| compound | theory | result |
|---|---|---|
| ZrOS(100) [P2₁3] on a SrZrO₃(100) [Pm3̄m] substrate | ML-r2SCAN+rVV10 with HSE06 band edges | E_v(ZrOS) - E_v(SrZrO₃) 1.24 eV |
| CaGe₂O₅(010) [P1̄] on a BiFeO₃(112̄0) [R3c] substrate | ML-r2SCAN+rVV10 with HSE06 band edges | E_v(CaGe₂O₅) - E_v(BiFeO₃) -1.43 eV |
| P63/m Si3N4(11-20) on Pnma GaO2H(100) | ML-r2SCAN+rVV10 with HSE06 band edges | E_v(Si₃N₄) - E_v(GaO₂H) 2.00 eV |
| InGaO₃(101̄2) [P6₃/mmc] on a KCl(100) [Fm3̄m] substrate | ML-r2SCAN+rVV10 with HSE06 band edges | E_v(InGaO₃) - E_v(KCl) -0.21 eV |